Machine-learning estimates, not calculations

formula; functional; remark; work of separation [J/m²]
hexagonal zirconium(10-11)/tetragonal PdHg(101) interface; ML-estimated r²SCAN+rVV10; -; 3.15
Fm-3m ScSe(100) on Pnnm RuAs2(101); ML-estimated r²SCAN+rVV10; this method failed a lab check: work of separation; 1.98
Au(001) on HfO2(001) (baddeleyite structure); ML-estimated r²SCAN+rVV10; this method failed a lab check: a work of adhesion's change between two substrates; 0.82
orthorhombic RuAl₂(001)/orthorhombic dicalcium silicide (001) interface; ML-estimated r²SCAN+rVV10; -; 1.81
hexagonal Pt₂Ge(10-11)/tantalum nitride (10-10) [P-6m2] interface; ML-estimated r²SCAN+rVV10; -; 1.63
hexagonal molybdenum mononitride (11-20)/cubic lanthanum hexaboride (111) interface; ML-estimated r²SCAN+rVV10; -; 2.74
hexagonal beryllium(0001)/rhombohedral germanium telluride (11-20) interface; ML-estimated r²SCAN+rVV10; this method failed a lab check: work of separation; 0.83
tetragonal Nb₄O₅(100)/cubic thorium monotelluride (110) interface; ML-estimated r²SCAN+rVV10; -; 2.71